About these data: all values are estimated by a machine-learned model of the named method and are neither calculated nor measured. Some random noise has been added.

The short answer is that the ML-estimated r2SCAN+rVV10 relaxed work of separation (impurity left on the energetically preferred surface) for Ag(111) bonded to rutile-type RuO2(101) with a sheet density of 8.2e14 Cl atoms per cm² in between (remark: this method has passed no lab check, and failed one on pairs that react) is 0.9 J/m².
In this work, the work of adhesion (energy per area to part the interface into relaxed surfaces, leaving the impurity where the energy is lower) for a layer of Tl(0001) on a substrate of CrB-type NbB(111) with an amount of S equivalent to 0.62 ML sandwiched between them (remark: not checked against measurements) at the ML-estimated r2SCAN level is 0.55 J/m².
With ML-estimated r2SCAN+rVV10, the relaxed adhesion energy (work per area to split the interface, minimized over which surface keeps the impurity) for Nb(110) deposited over B at an areal density of 9.9 nm^-2 on tugarinovite-type MoO2(010) (remark: this method has passed no lab check, and failed one on pairs that react) is 2.9 J/m².
Method: ML-estimated r2SCAN; property: relaxed film-substrate work of separation; structure: Rh(001) on SiC(10-10) (4H structure) with H impurities at 7.5e14 cm⁻² where the two meet (remark: not checked against measurements); value: 1.82 J/m2.
